Machine-learning estimates, not calculations

According to ML-predicted r²SCAN+rVV10, P63/mmc PdTe(10-10) on Pm-3m FeRh(111) has a work of separation of 2.45 J/m2.
At the ML-predicted r²SCAN+rVV10 level, an YB2(10-11)/TiO2(110) [P4_2/mnm] junction (remark: this method failed a lab check: work of separation) shows a work of separation of 2.26 J/m2.
At the ML-predicted r²SCAN+rVV10 level, an YZn(100)/CaS(100) junction (remark: this method failed a lab check: work of separation) shows a work of separation of 0.95 J/m2.
At the ML-predicted r²SCAN+rVV10 level, Fm-3m HfB12(110) on P63/mmc AlTi4N3(0001) shows a work of separation of 5.58 J/m2.
According to ML-predicted r²SCAN+rVV10, P42/mnm MoO2(101) on Pm-3m NbIr3(111) has a work of separation of 3.4 J/m2.
According to ML-predicted r²SCAN+rVV10, Cmcm ScGe(111) on Pm-3m MgPd(100) has a work of separation of 2.7 J/m2.
At the ML-predicted r²SCAN+rVV10 level, a CoSi(110)/RbTmO2(0001) junction (remark: this method failed a lab check: work of separation) shows a work of separation of 0.51 J/m2.
At the ML-predicted r²SCAN+rVV10 level, a cubic CuI(110)/BaAgSb(10-10) junction shows a work of separation of 0.46 J/m2.
At the ML-predicted r²SCAN+rVV10 level, a TaS2(0001)/Pd5B2(100) junction shows a work of separation of 1.61 J/m2.
At the ML-predicted r²SCAN+rVV10 level, a Sr2Si(100)/hexagonal MoTe2(0001) junction shows a work of separation of 0.63 J/m2.
At the ML-predicted r²SCAN+rVV10 level, an InNbO4(010)/BeO(0001)A junction shows a work of separation of 1.34 J/m2.
At the ML-predicted r²SCAN+rVV10 level, a TiN(001) coating on NbC(001) (remark: this method has passed no lab check, and failed one on pairs that react) shows a work of separation of 1.32 J/m2.